Estimated by a model fitted to DFT

With estimated hybrid DFT (HSE06), we obtain for diffusion of fluorine-site sulfur via fluorine vacancies in orthorhombic yttrium fluoride in Pnma, #62 (q = 0) a migration barrier of 0.92 eV.
Calculations on B on La's site next to a vacancy of O in rhombohedral LaAlO3 in R-3c with ML-predicted hybrid DFT (HSE06) yield an association energy (B_{La}^2- + V_{O}^0 → (B_{La}-V_{O})^2-, positive = bound) of 0.67 eV.